{"formula": "BiSrO₂Cl", "sg": "Cmcm", "case": "point defect Bi_Sr", "xc": "ML-DFT-HSE06", "remark": "further charges may be stable", "(+/0) donor level above the valence band [eV]": 3.51}